Learned estimates of DFT results for possibly hypothetical materials (not simulated directly)

monoclinic KMoCl$_3$ (C2/m, no. 12) by ML-r2SCAN+U+rVV10 → Debye temperature Θ$_D$ based on the mean phonon frequency ⟨ω⟩ 314 K